Estimates, from a fitted model

For each compound: ML-estimated volume per atom [Å^3]; ML-estimated highest phonon frequency [cm⁻¹]; ML-estimated thermal conductivity κ [W/(cm K)]
Fe1 O3 Ta1: 11.21 764 0.0361
Ba3 Ce1 P3: 31.2 270 0.0097
Ir12 K21 O16 Tl3: 21.5 566 0.0150
B7 Co3 K3 Rh6 S24: 19.15 801 0.0282
Ag1 Cr2 Se4: 21.2 272 0.0219
Cl1 K2 Mn3 O14 Rb1 S4: 15.19 1162 0.0156
Cr3 Rb1 Te5: 27.5 240 0.0131
H4 N1 O3 Rb1 V6: 10.41 1307 0.0415
Br1 Fe2 O4 P1: 14.23 1077 0.0259
Ga1 H3 O3 Te1: 12.59 2698 0.0183
Ba7 F8 Se6 Tl2: 25.2 319 0.0110
TcP2H18Cl2O6: 10.51 3139 0.0153
RbErSiS4: 25.3 540 0.0122
F6 Mg4 O1: 10.50 615 0.081
C1 F2 Pb1 Tb2: 18.05 632 0.078
H6 K1 Na1 Sn1: 14.43 1666 0.0168
As1 S3 Tl2: 26.7 376 0.0056
Pr1.8La0.2Ti4SO14: 12.54 1045 0.0186
Ag2 Ge1 Se1 Te2: 28.1 256 0.00321
Ni4CdH12Br2C6: 11.26 2986 0.0200
K2ReF9: 15.25 709 0.0096
HgSe0.78S0.22: 27.3 258 0.0071
MgClF: 16.23 485 0.059
P-3m1 Mg2(CN2)F2: 11.05 2025 0.053